{"formula": "a-Al–Si–K–O (22.7 at.% Al, 11 at.% Si, 6.9 at.% K and 59.4 at.% O)", "xc": "ML-r²SCAN with HSE06's shift", "remark": "a learned potential made the glass; this method failed a lab check", "predicted Tauc bandgap E_g [eV]": 5.8}